lanthanum iridium zinc germanide LaIrZnGe2 (space group P4/mmm) by ML-r2SCAN => absorption cross section per unit volume of a small sphere in water from 400 to 700 nm 13.9 μm²/μm³
Sr12TiCo2Au3 intermetallic (space group P-1) by ML-r2SCAN => absorption cross section per unit volume of a small sphere in water from 400 to 700 nm 43.1 μm²/μm³
BiLaIn2Au4 intermetallic (space group R-3m) by ML-r2SCAN => absorption cross section per unit volume of a small sphere in water from 400 to 700 nm 16.7 μm²/μm³
yttrium palladium silicide Y2Pd6Si (space group Fm-3m) by ML-r2SCAN => absorption cross section per unit volume of a small sphere in water from 400 to 700 nm 16.6 μm²/μm³
Ag3 Bi6 Ni1 Sb3 Sc1 (space group P3m1) by ML-r2SCAN+rVV10 => absorption cross section per unit volume of a small sphere in water from 400 to 700 nm 10.7 μm²/μm³
bismuth sulfide Bi5S7 (space group C2/m) by ML-r2SCAN+rVV10 => absorption cross section per unit volume of a small sphere in water from 400 to 700 nm 5.70 μm²/μm³
TiSiAg (space group P-1) by ML-r2SCAN => absorption cross section per unit volume of a small sphere in water from 400 to 700 nm 14.5 μm²/μm³
CaCu4Ag8 intermetallic (space group I4/mmm) by ML-r2SCAN => absorption cross section per unit volume of a small sphere in water from 400 to 700 nm 32.2 μm²/μm³
YPdCu3 intermetallic (space group I4mm) by ML-r2SCAN => absorption cross section per unit volume of a small sphere in water from 400 to 700 nm 20.1 μm²/μm³
Y5Bi2Ag12 intermetallic (space group C2/m) by ML-r2SCAN => absorption cross section per unit volume of a small sphere in water from 400 to 700 nm 19.8 μm²/μm³
samarium ruthenium carbide SmRuC2 (space group Cmcm) by ML-r2SCAN => absorption cross section per unit volume of a small sphere in water from 400 to 700 nm 14.7 μm²/μm³
Y2Zr2InGa4 (space group F-43m) by ML-r2SCAN => absorption cross section per unit volume of a small sphere in water from 400 to 700 nm 13.2 μm²/μm³
ScPd3Au4 (space group Immm) by ML-r2SCAN => absorption cross section per unit volume of a small sphere in water from 400 to 700 nm 14.2 μm²/μm³
MgBiRh (space group Pnma) by ML-r2SCAN => absorption cross section per unit volume of a small sphere in water from 400 to 700 nm 17.3 μm²/μm³
dysprosium holmium copper germanide Dy9Ho6Cu20Ge20 (space group Immm) by ML-r2SCAN => absorption cross section per unit volume of a small sphere in water from 400 to 700 nm 12.6 μm²/μm³
HfTa2Li9 intermetallic (space group I4/mmm) by ML-r2SCAN => absorption cross section per unit volume of a small sphere in water from 400 to 700 nm 23.7 μm²/μm³
rubidium silver iridium chloride RbAg2IrCl8 (space group P-1) by ML-r2SCAN+rVV10 => absorption cross section per unit volume of a small sphere in water from 400 to 700 nm 5.74 μm²/μm³
Sr3Au4 intermetallic (space group Immm) by ML-r2SCAN => absorption cross section per unit volume of a small sphere in water from 400 to 700 nm 26.1 μm²/μm³
Sr3Y10In13Co6 intermetallic (space group Amm2) by ML-r2SCAN => absorption cross section per unit volume of a small sphere in water from 400 to 700 nm 16.1 μm²/μm³
CaLaIr5Ga2 intermetallic (space group P4/mmm) by ML-r2SCAN => absorption cross section per unit volume of a small sphere in water from 400 to 700 nm 15.0 μm²/μm³
CaMgAuGe (space group C2/m) by ML-r2SCAN => absorption cross section per unit volume of a small sphere in water from 400 to 700 nm 15.1 μm²/μm³
Ge1 P1 Ru1 (space group Pnma) by ML-r2SCAN => absorption cross section per unit volume of a small sphere in water from 400 to 700 nm 7.38 μm²/μm³
Se5 Te1 Y5 (space group C2/m) by ML-r2SCAN+rVV10 => absorption cross section per unit volume of a small sphere in water from 400 to 700 nm 7.26 μm²/μm³
Ce3HfSn5 intermetallic (space group I4/mcm) by ML-r2SCAN+rVV10 => absorption cross section per unit volume of a small sphere in water from 400 to 700 nm 14.3 μm²/μm³